Estimates, from a fitted model

ML-estimated Debye temperature [K]:
Rh3P14: 532
AlGe2Ti5: 467
Si2LaCoPd4: 283
Mg2SbIrO6: 520
Nb5Ge4Cu4: 391
Ba5In4Sb5 [P4nc]: 166
Y0.1Cl1.9: 148
Eu2FeCu3As4: 229
HfNbCu [Im-3m]: 265
NaYTe2: 206
TiTe0.08S1.92: 320
BaP12Os4: 484
Ti3P: 413
CoCuS2: 333
S2CoAl [F-43m]: 398
Pd5S2Zr6: 246
W3In7: 250
YBiSSeO: 224
TlBi2Pt: 126
Na0.2Cs1.8CrH8Cl5O4: 211
YbZn2Ga2: 272
Ca3Pd4Zn4: 264
TiPbN2: 321
TiSi2Sn: 435